Estimated by a model fitted to DFT

With ML-estimated r2SCAN+rVV10, we obtain for P213 PdGa(111) on Immm K2PtS2(011) (remark: this method failed a lab check: work of separation) a work of separation of 0.89 J/m². With ML-estimated r2SCAN+rVV10, we obtain for Pm-3m ThRh3(111) on I4/mcm Ta2Si(211) a work of separation of 4.29 J/m². Calculations on tetragonal Mo2N(101)/face-centered cubic Au(100) with ML-estimated r2SCAN+rVV10 yield a work of separation of 3.8 J/m². With ML-estimated r2SCAN+rVV10, we obtain for cubic ScSe(100)/cubic MgSe(100) (remark: this method failed a lab check: work of separation) a work of separation of 1.08 J/m².